| crystal | symmetry | system | theory | result |
|---|---|---|---|---|
| tetragonal Si₉MoSe₆F₁₇ | I-4m2 | at T = 300 K | ML-r2SCAN+U | isotopically pure lattice thermal conductivity 1.54 W/(m K) |
| tetragonal zinc aluminum hafnium phosphide ZnAl₂HfP₄ | I-42m | - | ML-r2SCAN | mean lattice thermal conductivity with one isotope of each element at 300 K by the Boltzmann equation in r2SCAN 18.9 W/(m K) |